tetragonal Ta2MnB2 (space group #127); ML-r²SCAN; phonon-limited resistivity at 300 K: 30.5 μΩ cm